## Ta5Si3/AlP(001) stack
ML-DFT-r2SCAN results
interface energy: 1.54 J/m²

## Pt3In on Ga2AsP(001)
ML-DFT-r2SCAN results
interface energy: 0.21 J/m²